Machine-learning estimates, not calculations

Compound  Theory  Remark  Work of separation [J/m²]
P-3m1 Ni2In3(01-11) on Fm-3m Ac(100)  ML-estimated r2SCAN+rVV10  -  2
monoclinic CuAl(001) on a hexagonal NdGa2(0001) substrate  ML-estimated r2SCAN+rVV10  -  2.8
hexagonal TiB2(10-12) on a cubic CsAu(110) substrate  ML-estimated r2SCAN+rVV10  this method failed a lab check: work of separation  1.3
TiAl3-type NbGa3(101) on an ε-GaSe(0001) substrate  ML-estimated r2SCAN+rVV10  this method failed a lab check: work of separation  0.5